These calculated values have been blurred a little, so none is exact

We ran approximate DFT-HSE06 on hydrogen at an interstitial site next to a native oxygen interstitial in polar orthorhombic HfO2 (space group No. 29) and found that its binding energy (positive if they attract) (H_i(+1) + O_i(0) → H_i–O_i(+1)) is -0.42 eV.